Predictions of a model fitted to DFT for known or invented materials

Within ML-r2SCAN, the (010) surface of Cu2CdSiSe2O2 [Fmm2, no. 42] (from the bulk band edges) is found to have an electron affinity of 4.69 eV.
Within ML-HSE06, the (101) surface of YPS4 [I41/acd, no. 142] (from the bulk band edges) is found to have an electron affinity of 3.47 eV.
Within ML-HSE06, the (001) surface of Na2La2Ti3S10 [I4/mmm, no. 139] (from the bulk band edges) is found to have an electron affinity of 4.30 eV.
Within ML-r2SCAN, the (101) surface of TlVS3 [Pnma, no. 62] (from the bulk band edges) is found to have an electron affinity of 4.99 eV.
The (001) surface of BaZn2O3 [P1, no. 1] (from the bulk band edges) was studied in ML-r2SCAN, where its electron affinity equals 2.55 eV.
Within ML-r2SCAN, the (001) surface of Sc2S3 [Pnma] (from the bulk band edges) is found to have an electron affinity of 4.57 eV.
Within ML-r2SCAN+U, the (110) surface of CdNiF4 [Cmmm, no. 65] (from the bulk band edges) is found to have an electron affinity of 4.68 eV.
Within ML-HSE06, the (100) surface of Ba2HfS4 [Pbam, no. 55] (from the bulk band edges) is found to have an electron affinity of 2.94 eV.
Within ML-HSE06, the (010) surface of Ti3Sn7O20 [Cmmm] (from the bulk band edges) is found to have an electron affinity of 5.05 eV.
The (001) surface of Te2Mo3SeO15 [P4/n, no. 85] (from the bulk band edges) was studied in ML-r2SCAN+U+rVV10, where its electron affinity equals 5.47 eV.
Within ML-HSE06, the (102) surface of La4B6O15 [I-4, no. 82] (from the bulk band edges) is found to have an electron affinity of 0.55 eV.
Within ML-HSE06, the (010) surface of Ag3Fe2(PO4)3 [C2/c, no. 15] (from the bulk band edges) is found to have an electron affinity of 4.51 eV.
Within ML-HSE06, the (0001) surface of Ac(OH)3 [P63/m, no. 176] (from the bulk band edges) is found to have an electron affinity of 0.51 eV.
Within ML-HSE06, the (001) surface of ordered Na0.5Li0.5ScGe2O6 [P-1, no. 2] (from the bulk band edges) is found to have an electron affinity of 2.25 eV.
Within ML-HSE06, the (100) surface of Mg3IrO6 [P21/c] (from the bulk band edges) is found to have an electron affinity of 4.91 eV.
The (30-1) surface of ordered AgBSe0.5S1.5 [C2, no. 5] (from the bulk band edges) was studied in ML-HSE06, where its electron affinity equals 3.28 eV.
Within ML-r2SCAN, the (0001) surface of Ca3Lu4O9 [R32, no. 155] (from the bulk band edges) is found to have an electron affinity of -0.95 eV.
Within ML-HSE06, the (012) surface of C12H8CuN4O2 [P-1, no. 2] (from the bulk band edges) is found to have an electron affinity of 3.57 eV.
Within ML-HSE06, the (01-11) surface of Sm2O2S [P-3m1, no. 164] (from the bulk band edges) (remark: 4f levels left out) is found to have an electron affinity of 2.09 eV.
Within ML-HSE06, the (001) surface of Zn2O(SO4) [C2/m, no. 12] (from the bulk band edges) is found to have an electron affinity of 4.03 eV.
Within ML-HSE06, the (100) surface of Ca2ZrTiO6 [I4/m] (from the bulk band edges) is found to have an electron affinity of 2.94 eV.
The (01-15) surface of Cd5SeS4 [R3m] (from the bulk band edges) was studied in ML-r2SCAN+rVV10, where its electron affinity equals 4.85 eV.
The (112) surface of YAsS4 [I41/acd] (from the bulk band edges) was studied in ML-HSE06, where its electron affinity equals 4.30 eV.
Within ML-HSE06, the (131) surface of Ca4MnTiO8 [P-1, no. 2] (from the bulk band edges) is found to have an electron affinity of 2.81 eV.
The (113) surface of Cs2LiVCl6 [C2/m, no. 12] (from the bulk band edges) was studied in ML-r2SCAN+U, where its electron affinity equals 4.80 eV.
The (103) surface of Ba3Fe2O6 [I4/mmm, no. 139] (from the bulk band edges) was studied in ML-HSE06, where its electron affinity equals 1.48 eV.
The (110) surface of CoAsO4 [I41md, no. 109] (from the bulk band edges) was studied in ML-r2SCAN, where its electron affinity equals 6.54 eV.
Within ML-HSE06, the (110) surface of Cd4BeTe5 [I-4, no. 82] (from the bulk band edges) is found to have an electron affinity of 3.80 eV.
The (100) surface of In2AlO4 [P21/m, no. 11] (from the bulk band edges) was studied in ML-HSE06, where its electron affinity equals 3.84 eV.
Within ML-r2SCAN+U, the (11-1) surface of RbCrSi2O6 [C2/c] (from the bulk band edges) is found to have an electron affinity of 2.90 eV.
The (0001) surface of Ca3Bi2O6 [R-3m] (from the bulk band edges) was studied in ML-r2SCAN+rVV10, where its electron affinity equals 2.03 eV.
The (001) surface of ordered BeTe0.75S0.25 [P-4m2, no. 115] (from the bulk band edges) was studied in ML-r2SCAN, where its electron affinity equals 3.19 eV.